Estimates, from a fitted model

Columns: ML-estimated characteristic Debye temperature [K]; ML-estimated enthalpy of formation from the elements [eV/atom]; ML-estimated thermal conductivity k [W/(m K)]; ML-estimated highest Γ-point phonon frequency [cm-1]; ML-estimated melting temperature [kelvins]
Zr2Al0.63Sn0.37C = 470 -0.84 20 560 2265
LaIn3Rh = 210 -0.65 16 200 1363
LaGeF [P63/mmc] = 300 -2.46 7.0 300 1583
NaLu(WS4)2 = 200 -0.98 1.6 480 1199
YTi6Sn6 = 370 -0.52 6.0 300 1730
W0.85Ni0.15Pd8 = 290 -0.08 27 220 1580
Ga2K2Rh = 180 -0.31 23 270 899
Te3P2 = 180 0.04 1.6 330 642